Calculated results with some random noise added

According to approximate HSE06, Al_Si-Cl_C in 4H-silicon carbide has an E_CBM - E(0/+) of 0.92 eV.
At the approximate HSE06 level, Va_Ga-F_i in hexagonal gallium nitride (remark: v_Ga–F_i(-4) may not be converged; v_Ga–F_i can rearrange into a lower defect) shows an E_CBM - E(4-/2-) of -0.04 eV.
At the approximate HSE06 level, As_Ga-Te_As in zinc-blende gallium arsenide in F-43m shows an E_CBM - E(0/+) of 0.41 eV.
At the approximate HSE06 level, Ca_Hf-H_i in baddeleyite-type hafnia (remark: the host may rearrange around Ca_Hf–H_i(+1)) shows an E_CBM - E(-/+) of 4.65 eV.